However they are worded, all statements below give machine-learned estimates of the named method's results, not calculations or measurements. Some random noise has been added.

For Ag (001) on In2O3 (0001) (corundum type) with 10.2 atoms of magnesium per square nanometre between them (remark: this method failed a lab check: a work of adhesion's change between two substrates), the surrogate r²SCAN+rVV10 relaxed separation energy per unit area is about 1.6 J/m².
With exchange and correlation described by surrogate HSE06 hybrid DFT, the association energy (energy cost of separating the pair) for neutral pair from neutral constituents for a substitutional Sc atom complexed with a substitutional vanadium atom in silicon-I is 3.0 eV.
For Si3N4 (0001) (β-silicon nitride type) coated with Pd (001), with 1.2e15 atoms/cm² of boron at the boundary (remark: this method failed its lab check), we find the surrogate r²SCAN+rVV10 work of separation (relaxed, with the impurity staying on whichever surface gives the lower energy) to be about 2.72 J/m².
With surrogate r²SCAN+rVV10, the work of separation (relaxed, with the impurity staying on whichever surface gives the lower energy) for the Os (0001)/B-type pentoxide-type Nb2O5 (110) junction incorporating 1.1e15 atoms/cm² of fluorine (remark: this method failed a lab check: a work of adhesion's change between two substrates) is about 1.3 J/m².
Surrogate r2SCAN meta-GGA predicts the dopant segregation energy (best interface site relative to the semiconductor interior, negative if the interface is preferred) for Be on Ge (110) with the silicon-on-Ge substitution at the interface (remark: an idealized interface) to be about -0.2 eV.
When the Al (111)/B-terminated aluminium diboride-type TaB2 (0001) boundary decorated with 5.2 atoms of carbon per square nanometre (remark: not checked against measurements) is treated with surrogate r2SCAN meta-GGA, the relaxed interfacial work of separation is 1.5 J/m².
Evaluating the relaxed work of separation (cost per unit area of detaching the film, with the impurity on the more favourable face) for the Bi (0001)/rock salt-type VC (001) interface after the addition of manganese at 1.83 monolayer coverage (remark: not checked against measurements) with surrogate r2SCAN meta-GGA gives about 2.0 J/m².
If surrogate HSE06 hybrid DFT is used for Sr on W's site next to interstitial Zn in 2H-WS2 (P63/mmc), the resulting binding energy Eb (energy cost of separating the pair) for neutral defects is 2.0 eV.
The surrogate HSE06 hybrid DFT prediction for the binding energy Eb (neutral pair from neutral constituents, energy cost of separating the pair) of Al on Si's site next to interstitial Sc in zinc-blende SiGe (F-43m, an ordered alloy) is about 1.8 eV.
The table lists the surrogate HSE06 hybrid DFT binding energy (neutral defects, positive if bound) for a defect pair of B at an interstitial site and a vacancy on the Sr sublattice in tetragonal strontium titanate as 4.6 eV.
With the surrogate HSE06 hybrid DFT functional, the stepwise interstitial binding energy for an interstitial cobalt atom bound to a vacant site bordered by one P in substitutional positions in diamond-cubic Ge (Fd-3m) (remark: all defects neutral) works out to 3.9 eV.
In surrogate HSE06 hybrid DFT, the complex binding energy for neutral pair from neutral constituents (isolated defects minus complex) associated with the Li–Au complex (Li_In–Au_i) in zincblende indium phosphide is about 1.6 eV.
The surrogate r2SCAN meta-GGA functional places the interface segregation energy for the Ga_Si substitutional defect at the junction of La2Ni3 (relaxed from COD 1540869) and Si (100) (remark: an idealized interface) at -0.9 eV.
For the impurity-modified work of separation for Au (111) deposited over 11.3 atoms/nm² of manganese on rock salt-type NbN (001) (remark: this method has passed no lab check, and failed one on pairs that react), the surrogate r²SCAN+rVV10 value is 3.93 J/m².
